BiAlSc2S6 [P21/m], tin-for-bismuth substitution (Sn_Bi), in the growth that favours it most
functional: ML-r²SCAN with HSE06 band edges
remark: further charges may be stable
ΔHf (EF = E_VBM + Eg/2): 0.37 eV

Ho2Nb3Al4(210) [Pnma]
functional: ML-DFT-r2SCAN
work function φ: 3.82 eV

KTa0.75Nb0.25O3/LaAl0.25Y0.75O3 heterojunction on a (001) Sr0.5Pb0.5HfO3 substrate
functional: an ML model of a dielectric-dependent hybrid + SOC
remark: this method failed a lab check
VBM of KTa0.75Nb0.25O3 relative to LaAl0.25Y0.75O3: 0.22 eV

V [P63/mmc], dilute W solute
functional: ML-DFT-r2SCAN
solution energy relative to the elemental solute: -0.03 eV

In4AlN5 [Cmc21], (100) surface
functional: ML-DFT-r2SCAN
γ_surf: 1.63 J m-2

orthorhombic Pr2NiO4 [Cmce]
functional: ML-r²SCAN+U
effective mass of electrons: 0.80 m0

KZn2AlS4(001) [I-42m]
functional: ML-DFT-r2SCAN
oxygen adsorption energy calculated with the r²SCAN functional: 1.82 eV

PtZn/a-Al2O3 interface
functional: ML-DFT-r2SCAN
remark: a learned potential made the glass
unrelaxed W_sep: 1.25 J m-2

K3AgHgSb2(10-1) [Pc]
functional: ML-DFT-r2SCAN
ionization potential: 2.90 eV

Na2CoSe2 [Ibam], neutral Co vacancy, Co-rich
functional: ML-DFT-r2SCAN
ΔEf: 1.53 eV

Ba5Er3Bi3Rh5Au [P3m1]
functional: ML-r²SCAN+rVV10
bulk modulus K: 51.8 GPa

Sr4Nd4Ga3AlO16(001) [C2]
functional: ML-DFT-PBEsol
γ_surf: 1.23 J m-2

NaIrCl6 [C2]
functional: ML-r²SCAN+rVV10
hole effective mass mp*: 5.3 m0

amorphous SiO2/HfO2 with a dipole layer of Ho oxide
functional: ML-DFT-r2SCAN
remark: a learned potential made the glass; this method failed a lab check; the HfO2 is largely crystalline
ΔVth: -0.340 V

MoSi2 (001) contact to rhombohedral LaAlO3 (11-20)
functional: ML-r²SCAN+rVV10 with HSE06 band edges
remark: this method failed a lab check
n-type SBH: 1.11 eV

CsLiBeCl4 [P21/m]
functional: ML-DFT-HSE06
predicted electronic band gap: 7.10 eV

non-crystalline silicon magnesium oxynitride (Si0.88Mg0.12O1.081N0.533)
functional: ML-DFT-r2SCAN
remark: a learned potential made the glass
zero-frequency dielectric constant: 6.11

Cu (001) on Y2SiO5 (001) (X2 oxyorthosilicate structure)
functional: ML-r²SCAN+rVV10 with HSE06 band edges
n-type SBH: 3.19 eV

CaSe (100)/tetragonal HfO2 (100) heterojunction
functional: ML-r²SCAN+rVV10 with HSE06 band edges
VBM of CaSe relative to HfO2: 2.66 eV

Rb2Mg4ZnGa2Ag3 [P1]
functional: ML-DFT-r2SCAN
shear modulus: 12.6 GPa

amorphous Ag22Ge13Te33S32
functional: ML-r²SCAN+rVV10
remark: a learned potential made the glass
formation energy relative to the pure elements: -0.05 eV/atom

non-crystalline Se0.43Ge0.41As0.16
functional: ML-r²SCAN with HSE06's shift
remark: a learned potential made the glass; this method failed a lab check
predicted Tauc bandgap Eg: 0.89 eV

Ti3Nb2Fe4CuAs5(211) [I-4m2]
functional: ML-DFT-r2SCAN
γ_surf: 1.79 J m-2

non-crystalline Se0.57Te0.22Sb0.21
functional: ML-r²SCAN+rVV10
remark: a learned potential made the glass
formation energy relative to the pure elements: -0.04 eV/atom